Machine-learning estimates, not calculations

According to estimated HSE06, Nb on Hf's site next to interstitial Li in monoclinic HfO2 (remark: shallow levels aren't counted) has a charge transition level (0/-1) below the conduction band minimum of 0.09 eV.
At the ML-estimated HSE06 level, a complex of Ga replacing a Si atom and N in place of one Si atom in 4H-SiC (remark: shallow levels aren't counted) shows a ε(0/-1) − E_V of 2.49 eV.